Output of a DFT surrogate for possibly hypothetical materials.

At the ML model of a dielectric-dependent hybrid + SOC level, Ca0.5Pb0.5ZrO3/CaSnO3 on Ba0.5Pb0.5TiO3(001) (remark: this method failed a lab check) shows a VBO (Ca0.5Pb0.5ZrO3 − CaSnO3) of 1.86 eV. At the ML model of a dielectric-dependent hybrid + SOC level, the β-Al0.75In0.25GaO3/β-Al0.75In0.5Ga0.75O3 heterojunction grown on β-Lu2O3(010) (remark: this method failed a lab check) shows a VBO (β-Al0.75In0.25GaO3 − β-Al0.75In0.5Ga0.75O3) of 0.01 eV. According to an ML model of a dielectric-dependent hybrid + SOC, the PbHfO3/KNb0.25Sb0.75O3 heterojunction grown on LSAT(001) (remark: this method failed a lab check) has a VBO (PbHfO3 − KNb0.25Sb0.75O3) of 1.67 eV. According to an ML model of a dielectric-dependent hybrid + SOC, the PbTiO3/Sr0.5Pb0.5TiO3 heterojunction grown on KTaO3(001) (remark: this method failed a lab check) has a VBO (PbTiO3 − Sr0.5Pb0.5TiO3) of 0.11 eV. According to an ML model of a dielectric-dependent hybrid + SOC, the β-Al0.25Ga1.75O3/β-Al0.25In0.5Ga1.25O3 heterojunction grown on β-Al0.5In0.25Ga1.25O3(001) (remark: this method failed a lab check) has a VBO (β-Al0.25Ga1.75O3 − β-Al0.25In0.5Ga1.25O3) of -0.15 eV. According to an ML model of a dielectric-dependent hybrid + SOC, the Ba0.5Sr0.5HfO3/LaScO3 heterojunction grown on SrTiO3(001) (remark: this method failed a lab check) has a VBO (Ba0.5Sr0.5HfO3 − LaScO3) of -0.49 eV. At the ML model of a dielectric-dependent hybrid + SOC level, the La0.5Bi0.5Al0.5Sc0.5O3/CaZr0.75Ti0.25O3 heterojunction grown on SrHf0.5Ge0.5O3(001) (remark: this method failed a lab check) shows a VBO (La0.5Bi0.5Al0.5Sc0.5O3 − CaZr0.75Ti0.25O3) of 0.87 eV. According to an ML model of a dielectric-dependent hybrid + SOC, the PbSnO3/BiScO3 heterojunction grown on Ba0.5Sr0.5Hf0.25Sn0.75O3(001) (remark: this method failed a lab check) has a VBO (PbSnO3 − BiScO3) of -0.18 eV. According to an ML model of a dielectric-dependent hybrid + SOC, the PbSnO3/Ba0.5Pb0.5TiO3 heterojunction grown on YLuO3(001) (remark: this method failed a lab check) has a VBO (PbSnO3 − Ba0.5Pb0.5TiO3) of -0.26 eV. At the ML model of a dielectric-dependent hybrid + SOC level, the K0.5Ag0.5NbO3/PbHf0.5Ti0.5O3 heterojunction grown on GdScO3(001) (remark: this method failed a lab check) shows a VBO (K0.5Ag0.5NbO3 − PbHf0.5Ti0.5O3) of -0.59 eV. At the ML model of a dielectric-dependent hybrid + SOC level, the Sr0.5Pb0.5TiO3/PbTiO3 heterojunction grown on GdScO3(001) (remark: this method failed a lab check) shows a VBO (Sr0.5Pb0.5TiO3 − PbTiO3) of -0.11 eV. According to an ML model of a dielectric-dependent hybrid + SOC, the KSbO3/NaTaO3 heterojunction grown on LaAl0.75Y0.25O3(001) (remark: this method failed a lab check) has a VBO (KSbO3 − NaTaO3) of -0.12 eV.